{"compound": "SiO2/HfO2 (amorphous, oxide dipole layer with Ag/Pm = 75/25)", "method": "ML-DFT-r2SCAN", "remark": "a learned potential made the glass; this method failed a lab check; the HfO2 is largely crystalline", "threshold shift [V]": -0.891}
{"compound": "tetragonal Pb2ZrTiO6(110) [perovskite (100)] on top of chalcopyrite MgGeAs2(001)", "method": "ML-r²SCAN+rVV10", "remark": "this method failed a lab check", "work of separation [J/m²]": 1.14}
{"compound": "junction between In0.375Ga0.625As0.3125P0.6875 and In0.375Al0.625As0.6875Sb0.3125, (001) orientation, at the in-plane lattice constant of GaSb", "method": "ML-HSE06 + spin-orbit coupling", "remark": "this method failed a lab check", "electron barrier from the first layer into the second [eV]": 0.52}
{"compound": "F-43m CdTe(110) on C2/c GdNbO4(010)", "method": "ML-r²SCAN+rVV10 with HSE06 band edges", "remark": "4f levels left out", "valence offset (film less substrate) [eV]": 2.88}
{"compound": "GaAs(001) with a ZrN overlayer", "method": "ML-DFT-r2SCAN", "interface energy [J/m²]": 1.38}
{"compound": "Y2NiSeO6", "space_group": "C2/c", "method": "ML-r²SCAN+U and HSE06", "electronic permittivity": 4.31}
{"compound": "junction between Sr0.5Pb0.5Zr0.75Ti0.25O3 and Ba0.5Pb0.5Sn0.25Ti0.75O3, (001) orientation, at the in-plane lattice constant of PbHf0.75Ti0.25O3", "method": "an ML model of a dielectric-dependent hybrid + spin-orbit coupling", "remark": "this method failed a lab check", "electron barrier from the first layer into the second [eV]": -1.02}
{"compound": "Ca3AlSiGe3Te7", "space_group": "R3m", "method": "ML-r²SCAN+rVV10", "mean electron mass [m_e]": 0.40}
{"compound": "CaMoAl", "space_group": "Pnma", "method": "ML-PBEsol + spin-orbit coupling", "phonon-limited resistivity at 300 K [μΩ cm]": 62}
{"compound": "single-layer α-In2Se3 (tetrahedral In down)/Ag(111) interface", "method": "ML-r²SCAN+rVV10", "unrelaxed work of separation [J/m²]": 0.55}
{"compound": "amorphous SiO2/HfO2 with an oxide layer of Sr", "method": "ML-DFT-r2SCAN", "remark": "a learned potential made the glass; this method failed a lab check; the HfO2 is largely crystalline", "threshold shift [V]": -1.148}
{"compound": "BaMg7Fe2O15", "space_group": "Cm", "method": "ML-r²SCAN+U and HSE06", "static permittivity": 13.4}
{"compound": "junction between In0.9375Al0.0625As0.5P0.5 and Al0.25Ga0.75As0.4375Sb0.5625, (110) orientation, at the in-plane lattice constant of InP", "method": "ML-HSE06 + spin-orbit coupling", "remark": "this method failed a lab check", "hole barrier from the first layer into the second [eV]": -0.50}
{"compound": "Na2CoSiS4", "space_group": "Pmn2_1", "method": "ML-DFT-HSE06", "predicted band gap [eV]": 3.38}
{"compound": "β-Ga2O3(100) with a RhSn overlayer", "method": "ML-r²SCAN with HSE06 band edges", "remark": "this method failed a lab check", "electron barrier [eV]": 0.58}
{"compound": "Sc(0001) bonded to thortveitite-structured Y2Si2O7(110)", "method": "ML-r²SCAN+rVV10", "remark": "this method failed a lab check", "work of separation [J/m²]": 1.65}
{"compound": "Ba6Mg3Te2WO18", "space_group": "P21/c", "method": "ML-r²SCAN+rVV10", "bulk modulus [GPa]": 125}
{"compound": "Bi(0001) on LaAlO3(11−20) (rhombohedral perovskite structure)", "method": "ML-r²SCAN+rVV10 with HSE06 band edges", "electron barrier [eV]": 1.85}
{"compound": "Sc(0001) on Ti-ended CaTiO3(010) (orthorhombic perovskite structure)", "method": "ML-r²SCAN+rVV10", "remark": "this method failed a lab check", "work of separation [J/m²]": 3.04}
{"compound": "lutetium niobate (LuNbO4)", "space_group": "I4_1/a", "system": "substitutional tungsten impurity at the niobium site (W_Nb)", "method": "ML-DFT-HSE06", "remark": "further charges may be stable", "transition level above valence band (+1/0) [eV]": 3.95}
{"compound": "GaTaRu2", "space_group": "Fm-3m", "system": "(331) slab", "method": "ML-DFT-PBEsol", "work function [eV]": 4.50}
{"compound": "NaB15", "space_group": "I212121", "system": "Cu on Na's site", "method": "ML-r²SCAN with HSE06 band edges", "remark": "further charges may be stable", "transition level above valence band (0/-1) [eV]": 2.00}
{"compound": "Ag2GeTe3", "space_group": "Cm", "method": "ML-DFT-HSE06", "predicted band gap [eV]": 0.13}
{"compound": "SrTi on amorphous HfO2", "method": "ML-DFT-r2SCAN", "remark": "a learned potential made the glass", "unrelaxed work of separation [J/m²]": 2.88}
{"compound": "CaLa5NiSn4Pd10", "space_group": "P4/nmm", "method": "ML-DFT-r2SCAN", "energy of formation [eV/atom]": -0.81}
{"compound": "single-layer Bi2Te3/RuO2(110) interface", "method": "ML-r²SCAN+rVV10", "unrelaxed work of separation [J/m²]": 0.57}
{"compound": "Ni2P2O7", "space_group": "Fdd2", "method": "ML-PBEsol+U", "static permittivity": 8.5}
{"compound": "Li2Y2Si5O14", "space_group": "P4", "method": "ML-DFT-r2SCAN", "bulk modulus [GPa]": 87}
{"compound": "C10H11N3O4", "space_group": "C2/c", "method": "ML-r²SCAN+rVV10", "predicted band gap [eV]": 2.60}
{"compound": "orthorhombic RuP2(101)/cubic BaSe(100) interface", "method": "ML-r²SCAN+rVV10 with HSE06 band edges", "valence offset (film less substrate) [eV]": 1.09}
{"compound": "Mo3Fe/a-SiO2 interface", "method": "ML-DFT-r2SCAN", "remark": "a learned potential made the glass; this method failed a lab check", "effective work function [eV]": 4.07}
{"compound": "Mg3YTi4O12", "space_group": "Im-3", "system": "(110) surface", "method": "ML-DFT-r2SCAN", "surface energy [J/m2]": 1.31}